hexagonal Mn<sub>6</sub>Ni<sub>9</sub>Sb<sub>3</sub>Sn<sub>2</sub> in P6<sub>3</sub>/mmc by ML-r2SCAN meta-GGA (remark: without LO-TO splitting) => maximum zone-center phonon frequency (no LO-TO splitting) 280 cm-1
tetragonal GaNbO<sub>8</sub>Zr<sub>2</sub> in I-42m by ML-r2SCAN meta-GGA (remark: without LO-TO splitting) => maximum zone-center phonon frequency (no LO-TO splitting) 765 cm-1
rhombohedral Al<sub>2</sub>P<sub>2</sub>Se<sub>6</sub> in R3 by ML-r2SCAN+rVV10 (remark: without LO-TO splitting) => maximum zone-center phonon frequency (no LO-TO splitting) 429 cm-1
monoclinic CaTiO<sub>3</sub> (calcium titanium oxide) in P2<sub>1</sub>/c by ML-r2SCAN meta-GGA (remark: without LO-TO splitting) => maximum zone-center phonon frequency (no LO-TO splitting) 814 cm-1
monoclinic BaCl<sub>2</sub>Mg<sub>2</sub>O<sub>6</sub>Te<sub>2</sub> in P2<sub>1</sub> by ML-r2SCAN meta-GGA (remark: without LO-TO splitting) => maximum zone-center phonon frequency (no LO-TO splitting) 801 cm-1
Sr2FeScO5 in F-43m by ML-r2SCAN+U (remark: without LO-TO splitting) => maximum zone-center phonon frequency (no LO-TO splitting) 741 cm-1
tetragonal Br<sub>4</sub>K<sub>2</sub>O<sub>2</sub>Os in I4/mmm by ML-r2SCAN meta-GGA (remark: without LO-TO splitting) => maximum zone-center phonon frequency (no LO-TO splitting) 939 cm-1
tetragonal AgPS<sub>4</sub>Zn in I-4 by ML-r2SCAN meta-GGA (remark: without LO-TO splitting) => maximum zone-center phonon frequency (no LO-TO splitting) 527 cm-1
Rb2NaVF6 in C2/m by ML-r2SCAN+U (remark: without LO-TO splitting) => maximum zone-center phonon frequency (no LO-TO splitting) 547 cm-1
orthorhombic CrGaHgS<sub>4</sub> in Imma by ML-r2SCAN meta-GGA (remark: without LO-TO splitting) => maximum zone-center phonon frequency (no LO-TO splitting) 377 cm-1
orthorhombic AuC<sub>14</sub>Si in Imma by ML-r2SCAN meta-GGA (remark: without LO-TO splitting) => maximum zone-center phonon frequency (no LO-TO splitting) 1593 cm-1
tetragonal BeCa<sub>3</sub>O<sub>4</sub> in P4/mmm by ML-HSEsol (remark: without LO-TO splitting) => maximum zone-center phonon frequency (no LO-TO splitting) 791 cm-1
orthorhombic GaPO<sub>4</sub> (gallium orthophosphate) in C222<sub>1</sub> by ML-r2SCANh (remark: without LO-TO splitting) => maximum zone-center phonon frequency (no LO-TO splitting) 1201 cm-1
Al4SnTe7 in P31c by ML-r2SCAN meta-GGA (remark: without LO-TO splitting) => maximum zone-center phonon frequency (no LO-TO splitting) 368 cm-1
rhombohedral Co<sub>3</sub>GaS<sub>2</sub>Sn in R-3m by ML-r2SCAN meta-GGA (remark: without LO-TO splitting) => maximum zone-center phonon frequency (no LO-TO splitting) 441 cm-1
rhombohedral Cr<sub>3</sub>Mg<sub>2</sub>Se<sub>8</sub>Y in R-3m by ML-r2SCAN meta-GGA (remark: without LO-TO splitting) => maximum zone-center phonon frequency (no LO-TO splitting) 299 cm-1
triclinic Al<sub>2</sub>FeLi<sub>4</sub>O<sub>29</sub>Ta<sub>5</sub>Ti<sub>5</sub> in P-1 by ML-r2SCAN meta-GGA (remark: without LO-TO splitting) => maximum zone-center phonon frequency (no LO-TO splitting) 903 cm-1
tetragonal IrNi<sub>4</sub>Pt<sub>5</sub> in P4/mmm by ML-r2SCAN meta-GGA (remark: without LO-TO splitting) => maximum zone-center phonon frequency (no LO-TO splitting) 241 cm-1
hexagonal Ca<sub>2</sub>Li<sub>2</sub>S<sub>8</sub>ScU in P6<sub>3</sub> by ML-r2SCAN+rVV10 (remark: without LO-TO splitting) => maximum zone-center phonon frequency (no LO-TO splitting) 438 cm-1
monoclinic CaNbO<sub>7</sub>Sn<sub>2</sub> in C2 by ML-r2SCAN meta-GGA (remark: without LO-TO splitting) => maximum zone-center phonon frequency (no LO-TO splitting) 770 cm-1
orthorhombic Sr(OH)Cl (strontium hydroxide chloride) in Pnma by ML-r2SCAN meta-GGA (remark: without LO-TO splitting) => maximum zone-center phonon frequency (no LO-TO splitting) 3775 cm-1
triclinic Mg<sub>2</sub>N<sub>3</sub>Tc in P-1 by ML-r2SCAN+rVV10 (remark: without LO-TO splitting) => maximum zone-center phonon frequency (no LO-TO splitting) 856 cm-1
Ba3MgU2O9 in P-3m1 by ML-r2SCAN+U (remark: without LO-TO splitting) => maximum zone-center phonon frequency (no LO-TO splitting) 732 cm-1
tetragonal AgAlIn<sub>4</sub>Se<sub>8</sub> in P-42m by ML-r2SCAN+rVV10 (remark: without LO-TO splitting) => maximum zone-center phonon frequency (no LO-TO splitting) 358 cm-1
Bi(SeO3)Cl in Pbca by ML-r2SCAN+rVV10 (remark: without LO-TO splitting) => maximum zone-center phonon frequency (no LO-TO splitting) 828 cm-1
tetragonal O<sub>5</sub>SbTa in P4/mbm by ML-r2SCAN meta-GGA (remark: without LO-TO splitting) => maximum zone-center phonon frequency (no LO-TO splitting) 937 cm-1
hexagonal AsBBa<sub>3</sub>O<sub>3</sub> in P6<sub>3</sub>/mmc by ML-r2SCAN meta-GGA (remark: without LO-TO splitting) => maximum zone-center phonon frequency (no LO-TO splitting) 1203 cm-1
monoclinic F<sub>4</sub>InNaZn in P2<sub>1</sub>/m by ML-r2SCAN meta-GGA (remark: without LO-TO splitting) => maximum zone-center phonon frequency (no LO-TO splitting) 475 cm-1
monoclinic AgNbTe<sub>2</sub> in P2<sub>1</sub>/m by ML-r2SCAN meta-GGA (remark: without LO-TO splitting) => maximum zone-center phonon frequency (no LO-TO splitting) 236 cm-1
hexagonal MoBr<sub>3</sub> (molybdenum(III) bromide) in P6<sub>3</sub>/mcm by ML-r2SCAN+U+rVV10 (remark: without LO-TO splitting) => maximum zone-center phonon frequency (no LO-TO splitting) 254 cm-1
rhombohedral Al<sub>2</sub>CuRh<sub>3</sub>S<sub>8</sub> in R3m by ML-r2SCAN meta-GGA (remark: without LO-TO splitting) => maximum zone-center phonon frequency (no LO-TO splitting) 436 cm-1
hexagonal Al<sub>5</sub>HO<sub>8</sub> in P6<sub>3</sub>mc by ML-r2SCAN meta-GGA (remark: without LO-TO splitting) => maximum zone-center phonon frequency (no LO-TO splitting) 2880 cm-1